Rough figures, taken from calculations and perturbed at random

At the approximate HSE level, C_{O}–Ba_{Hf} in baddeleyite-type HfO2 shows a binding energy (positive if they attract) (Ba_Hf(-2) + C_O(-2) → Ba_Hf–C_O(-4)) of -2.03 eV.
According to approximate HSE, O_{i}–Mg_{Zn} in indium gallium zinc oxide (InGaZnO4) (P2/m) (an ordered alloy) has a binding energy (positive if they attract) (Mg_Zn(0) + O_i(+1) → Mg_Zn–O_i(+1)) of 0.1 eV.
According to approximate HSE, O_{i}–Ga_{Al} in corundum (Al2O3) (remark: some electrons of Ga_Al–O_i(-4) may be the host's own; Ga_Al–O_i(-4) may not be converged; some electrons of Ga_Al(-2) may be the host's own) has a binding energy (positive if they attract) (Fermi level at the conduction band's bottom) of 0.16 eV.
According to approximate HSE, P_{Si}–Bi_{Si} in diamond cubic Si (Fd-3m) has a binding energy (positive if they attract) (Bi_Si(0) + P_Si(+1) + e⁻ → Bi_Si–P_Si(0)) of 0.36 eV.